# Machine-learning estimates for known or invented materials (not simulated directly)

(001)-oriented triclinic Y₂Zn(SO₄)₂(TeO₃)₂ surface (P1̄, #2), from the bulk band edges by ML-hybrid DFT (HSE06) -> IP 7.91 eV
(011)-oriented monoclinic Sr₂P₂S₆ surface (P2₁/c, #14), from the bulk band edges by ML-hybrid DFT (HSE06) -> IP 6.37 eV
(021)-oriented orthorhombic RbZrVF₇ surface (Cmcm, #63), from the bulk band edges by ML-r2SCAN+rVV10 -> IP 3.80 eV
(210)-oriented tetragonal Cs₂FeF₅ surface (P4/mmm, #123), from the bulk band edges by ML-r2SCAN+U -> IP 6.56 eV
Ba3In2O5Cl2 (I4/mmm), (110) surface, from the bulk band edges by ML-hybrid DFT (HSE06) -> IP 5.76 eV
(0001)-oriented trigonal ZnW₂O₅ surface (P3m1, #156), from the bulk band edges by ML-hybrid DFT (HSE06) -> IP 5.14 eV
Sr2ZnAsN (P21/m), (10-1) surface, from the bulk band edges by ML-hybrid DFT (HSE06) -> IP 3.55 eV
MnScGaS4 (Pnma), (001) surface, from the bulk band edges by ML-hybrid DFT (HSE06) -> IP 6.48 eV
(101)-oriented monoclinic Sr₃Zr₂Sc₄Ga₆O₂₂ surface (Cc, #9), from the bulk band edges by ML-hybrid DFT (HSE06) -> IP 7.31 eV
triclinic hafnium germanate (HfGeO₄) (P1, #1), (302̄) surface, from the bulk band edges by ML-r2SCAN+rVV10 -> IP 7.84 eV
(011)-oriented triclinic K₆Tl₂Pt₃PbO₈ surface (P1̄, #2), from the bulk band edges by ML-hybrid DFT (HSE06) -> IP 3.30 eV
Be4ZnCd4Pd2Se11 (P-1), (010) surface, from the bulk band edges by ML-hybrid DFT (HSE06) -> IP 6.03 eV
(001)-oriented monoclinic Ba₂Cu₂HfS₅ surface (C2/m, #12), from the bulk band edges by ML-hybrid DFT (HSE06) -> IP 4.90 eV
(102)-oriented tetragonal Ag₂InGaSe₄ surface (I4̄2m, #121), from the bulk band edges by ML-DFT (r2SCAN) -> IP 5.47 eV
(011̄)-oriented triclinic C₉H₁₁CdClN₆O surface (P1̄, #2), from the bulk band edges by ML-hybrid DFT (HSE06) -> IP 6.78 eV
(010)-oriented monoclinic Tl₂Ca(SO₄)₂·6H₂O surface (P2₁/c, #14), from the bulk band edges by ML-DFT (r2SCAN) -> IP 6.80 eV
Ba4ZnO5 (I4/m), (001) surface, from the bulk band edges by ML-hybrid DFT (HSE06) -> IP 3.69 eV
(010)-oriented orthorhombic Ho₃InS₆ surface (Pnnm, #58), from the bulk band edges by ML-r2SCAN+rVV10 (remark: 4f levels left out) -> IP 6.24 eV
(100)-oriented cubic Tl₂AgRhF₆ surface (Fm3̄m, #225), from the bulk band edges by ML-DFT (r2SCAN) -> IP 5.43 eV
(111)-oriented cubic CuVF₆ surface (Fm3̄m, #225), from the bulk band edges by ML-hybrid DFT (HSE06) -> IP 8.87 eV
(001)-oriented monoclinic C₆H₆Cl₂FeN₂O₂ surface (C2/c, #15), from the bulk band edges by ML-r2SCAN+rVV10 -> IP 4.17 eV
monoclinic tellurium dioxide (TeO₂) (C2/m, #12), (100) surface, from the bulk band edges by ML-hybrid DFT (HSE06) -> IP 6.32 eV
(010)-oriented monoclinic RbYBr₄ surface (C2/c, #15), from the bulk band edges by ML-r2SCAN+rVV10 -> IP 6.66 eV
(201̄)-oriented triclinic C₂₀H₁₉NO₄S surface (P1, #1), from the bulk band edges by ML-DFT (r2SCAN) -> IP 5.50 eV
(110)-oriented tetragonal RaTe₂O₆ surface (I4̄, #82), from the bulk band edges by ML-DFT (r2SCAN) -> IP 5.73 eV
(001)-oriented orthorhombic PbYAgSe₃ surface (Cmcm, #63), from the bulk band edges by ML-r2SCAN+rVV10 -> IP 5.10 eV
NaBiTi2O6 (Pmc21), (100) surface, from the bulk band edges by ML-DFT (r2SCAN) -> IP 5.86 eV
(101̄1)-oriented rhombohedral NaAlS₂ surface (R3̄m, #166), from the bulk band edges by ML-hybrid DFT (HSE06) -> IP 6.06 eV
(11̄1)-oriented triclinic PbCo₂(PO₄)₂ surface (P1̄, #2), from the bulk band edges by ML-r2SCAN+U -> IP 7.06 eV
C17H13CuN3O6 (C2), (111) surface, from the bulk band edges by ML-hybrid DFT (HSE06) -> IP 6.70 eV
Cd2TiO4 (Fddd), (111) surface, from the bulk band edges by ML-hybrid DFT (HSE06) -> IP 6.30 eV
monoclinic Bi₂(UO₃)₂(UO₄) (C2/c, #15), (310) surface, from the bulk band edges by ML-DFT (r2SCAN) -> IP 4.43 eV